{"formula": "KSF5", "sg": "Cc", "xc": "ML-DFT (r2SCAN)", "high-frequency dielectric constant ε∞": 2.0}
{"formula": "Mg(10-10)/arsenene monolayer", "xc": "ML-r2SCAN+rVV10", "work of adhesion W_adh for rigid separation [J m-2]": 0.5}
{"formula": "Pt2PdTe6", "sg": "P21/c", "case": "neutral Pt vacancy, Pt-rich", "xc": "ML-r2SCAN+rVV10", "formation energy E_f [eV]": 2.3}
{"formula": "LiSr3AlAs2S2", "sg": "P2/m", "case": "neutral S vacancy, S-rich", "xc": "ML-DFT (r2SCAN)", "formation energy E_f [eV]": 5.4}
{"formula": "I4/m Ti5Te4(110) on a F-43m BeTe(100) substrate, coincidence cell 2", "xc": "ML-r2SCAN+rVV10", "remark": "this method failed a lab check", "work per unit area to separate the interface into two free surfaces [J m-2]": 0.6}
{"formula": "Sr2Mg6Sb", "sg": "R3m", "case": "(11-20)-oriented surface", "xc": "ML-DFT (r2SCAN)", "E_vac − EF [eV]": 3.2}
{"formula": "a-Al2O3 with a Ba3Ti metal gate", "xc": "ML-DFT (r2SCAN)", "remark": "a learned potential made the glass", "work of adhesion Wad for rigid separation [J m-2]": 2.6}
{"formula": "ZrZnBi2O6", "sg": "R3", "case": "C substituting for O (C_O)", "xc": "ML-DD-RSH-CAM", "remark": "further charges may be stable", "(+1/0) charge transition level above the VBM [eV]": 2.9}